1. barium palladium arsenide (BaPd5As3) (space group Cmcm): ML-r2SCAN lowest plasmon 13.0 eV
2. PdSi(101) (Pnma)/TiAl3(101) (I4/mmm) junction, coincidence cell 3: ML-r2SCAN+rVV10 contact potential 0.43 eV
3. YMgPd (space group Pnma): ML-r2SCAN mean sound speed 2.27 km/s
4. Al-terminated Nb2AlC(0001)–Co(0001) interface: ML-r2SCAN+rVV10 (remark: this method failed a lab check) work of adhesion (at most twice the metal's surface energy) 4.06 J/m²
5. MgCdTeSe (space group R3m), evaluated at temperature T = 300 K: ML-r2SCAN+rVV10 lattice thermal conductivity in 100 nm grains 3.65 W/(m K)
6. MgTlFe2Co2S6 (space group P4/mmm): ML-r2SCAN cohesive energy 3.97 eV/atom
7. lanthanum indium oxide (La3InO6) (space group Cmc21): ML-r2SCAN shifted to the HSE06 gap refractive index at 589 nm 2.04
8. lithium magnesium indium selenide (LiMg2InSe4) (space group Cm), selenium vacancy defect, growth conditions most conducive to defect formation: ML-r2SCAN+rVV10 with HSE06 band edges (remark: further charges may be stable) formation energy with Fermi level at valence band top (charge +1) 0.66 eV